Learned estimates of DFT results for materials that may not exist (not simulated directly):

1. (101̄4) W₂O₃(PO₄)₂ surface in R3̄m, from the bulk band edges: ML-r2SCAN+U IP 9.61 eV
2. (101̄0) Gd₃FeAlO₇ surface in P6₃, from the bulk band edges: ML-hybrid DFT (HSE06) IP 4.87 eV
3. BaZr5O11 in P21/c, (010) surface, from the bulk band edges: ML-DFT (r2SCAN) IP 6.54 eV
4. (001) Tl₂CaPaTe₄ surface in P2/m, from the bulk band edges: ML-hybrid DFT (HSE06) IP 3.74 eV
5. (101̄1) Ca₃SbN surface in P6₃/mmc, from the bulk band edges: ML-hybrid DFT (HSE06) IP 2.68 eV
6. (100) TiTaVO₇ surface in P2₁3, from the bulk band edges: ML-hybrid DFT (HSE06) IP 9.67 eV
7. (0001) NiGeSe₃ surface in R3̄, from the bulk band edges: ML-hybrid DFT (HSE06) IP 6.09 eV
8. (010) Ra₂TiSe₄ surface in P2₁/m, from the bulk band edges: ML-r2SCAN+rVV10 IP 5.81 eV